Ca6Ru(CN2)2N3 in P21212; ML-r²SCAN and PBEsol+U; strongest infrared line wavenumber: 2093 cm-1
monoclinic ZrTeO₂F₄ in P2₁; ML-DFT-r2SCAN; elastic stiffness constant C13: 16 GPa
trigonal SnAu₄MgSr₂ in P-3m1; ML-DFT-r2SCAN; ε″ (interband, 2 eV): 9
tetragonal Hf₅Te₄ in I4/m; ML-DFT-r2SCAN; elastic stiffness constant C66: 46 GPa
rhombohedral LaSbO₃ in R-3c; ML-r²SCAN+U; highest LO phonon frequency at Γ: 658 cm-1
Co2ZnGa in I4/mmm; ML-DFT-r2SCAN; DOS(EF): 0.43 per eV per atom
SrCo2As2 in I4/mmm, (103) surface; ML-DFT-r2SCAN; direction-averaged surface stress (tensile positive): 0.4 N/m
tetragonal ZnLiPS₄ in I-4; ML-DFT-r2SCAN; magnitude of the hydrostatic piezoelectric coefficient dh: 0.1 pC/N